# ML estimates for known or invented materials (not first-principles results)

SrCu2FeGa (space group Imm2)
functional: ML-DFT (r2SCAN)
B/G ratio: 2.54

HfCu4Al8 (space group Pmm2)
functional: ML-DFT (r2SCAN)
B/G ratio: 1.77

Sn4Pd20Se3S (space group Cmm2)
functional: ML-DFT (r2SCAN)
B/G ratio: 3.64

Al3AgMn2 (space group P4/mmm, no. 123)
functional: ML-DFT (r2SCAN)
B/G ratio: 1.55

TcCuO3 (space group Ibam, no. 72)
functional: ML-DFT (r2SCAN)
B/G ratio: 2.48

IrTaB (space group Cmcm, no. 63)
functional: ML-DFT (r2SCAN)
B/G ratio: 2.24

TiCrC (space group P-62m)
functional: ML-DFT (r2SCAN)
B/G ratio: 1.39

Au3Cu2 (space group P-3m1, no. 164)
functional: ML-DFT (r2SCAN)
B/G ratio: 5.70

Ag5LaCa2S6 (space group I-4, no. 82)
functional: ML-DFT (r2SCAN)
B/G ratio: 4.06

Cd2Nd2Se (space group R-3m, no. 166)
functional: ML-DFT (r2SCAN)
B/G ratio: 2.69

SnSrSe2 (space group P4/mmm, no. 123)
functional: ML-r2SCAN+rVV10
B/G ratio: 1.78

Sr8AlTe3Pt4 (space group R-3m, no. 166)
functional: ML-DFT (r2SCAN)
B/G ratio: 2.04

Cr2VBO6 (space group P-1)
functional: ML-DFT (r2SCAN)
B/G ratio: 2.01

Ta2Ga2Cu3NiO12 (space group P-1, no. 2)
functional: ML-DFT (r2SCAN)
B/G ratio: 2.15

Sc4Te3 (space group I-43d, no. 220)
functional: ML-DFT (r2SCAN)
B/G ratio: 1.86

MoV2Si (space group Ama2, no. 40)
functional: ML-DFT (r2SCAN)
B/G ratio: 1.73

UKO3 (space group Pnma, no. 62)
functional: ML-r2SCAN+U
B/G ratio: 1.95

CoPdSbO6 (space group P-31c)
functional: ML-r2SCAN+U
B/G ratio: 2.04

ScRh2Ge (space group I41/amd)
functional: ML-DFT (r2SCAN)
B/G ratio: 2.60

Al2ZnTiY4 (space group R-3m, no. 166)
functional: ML-DFT (r2SCAN)
B/G ratio: 1.57

Ni3V2S8 (space group Pbam, no. 55)
functional: ML-DFT (r2SCAN)
B/G ratio: 1.219

InGa2P3 (space group Iba2)
functional: ML-r2SCAN+rVV10
B/G ratio: 1.66

Co2Gd4O (space group P21/m, no. 11)
functional: ML-DFT (r2SCAN)
B/G ratio: 2.67

AlGa2PtY3Ge2 (space group Amm2, no. 38)
functional: ML-DFT (r2SCAN)
B/G ratio: 2.04